Estimated by a model fitted to DFT

praseodymium oxytelluride (101) (I4/mmm) with a SrHg (110) (Pm-3m) overlayer by estimated r2SCAN+rVV10 (remark: this method failed a lab check: work of separation) → work of separation 0.9 J/m²
zirconium silicon selenide (001) (P4/nmm) with an Ir3Si4 (100) (Pnma) overlayer by estimated r2SCAN+rVV10 → work of separation 0.9 J/m²